Surrogate-model predictions

According to estimated r2SCAN+rVV10, YPt₂ (100) [Fd-3m]/SrF₂ (110) [Fm-3m] (remark: this method failed a lab check: work of separation) has an ideal work of separation of 1.16 J m⁻².
At the estimated r2SCAN+rVV10 level, Fd-3m ScNi2(100) on P4/mmm MnGa(001) shows an ideal work of separation of 3.67 J m⁻².